Properties predicted by machine learning for real and hypothetical materials.

| Formula | Space group | Case | Theory | Remark | Result |
|---|---|---|---|---|---|
| Sc3In/GaN(000-1) Schottky contact | - | - | ML-r2SCAN with HSE06 band edges | this method failed a lab check | electron barrier 0.16 eV |
| (31-1)-oriented monoclinic Mn2CdO2Cl2 surface | C2/m | from the bulk band edges | ML-r2SCAN+rVV10 | - | ionization potential 5.56 eV |
| hexagonal BaGa(BO3)F2 | P63/m | Ba-site Ho (Ho_{Ba}) | ML-r2SCAN with HSE06 band edges | further charges may be stable; 4f levels left out | transition level above valence band (+1/0) 5.68 eV |
| cubic BaNbO3(111)/hexagonal NaO(10-10) | - | - | ML-r2SCAN+rVV10 with HSE06 band edges | this method failed a lab check | electron barrier 1.12 eV |